* KLiNb2O4 (R-3m), (21-31) surface, from the bulk band edges: ML-hybrid DFT (HSE06) E_vac − E_VBM 2.87 eV